Estimates, from a fitted model

Columns: ML-estimated shear modulus G [GPa]; ML-estimated linear thermal expansion coefficient [10⁻⁶/K]; ML-estimated energy of formation [eV/atom]; ML-estimated average volume per atom [Å³/atom]; ML-estimated characteristic Debye temperature [kelvins]
ReCr2 120 8.1 0.01 12.79 440
TeSO6 37 14.1 -1.2 12.88 380
TaYb2S 40 14.1 -1.0 22.7 200
NiSnCl6 12 26.6 -1.1 24.2 210
Ba0.92Co4Sb3.58Si8.42 74 9.9 -0.33 17.16 430
Ti2CTe 80 10.5 -0.9 15.09 470
SrFe(SiO3)2 54 10.2 -3.0 11.96 510
WVTa 76 6.2 -0.06 16.01 310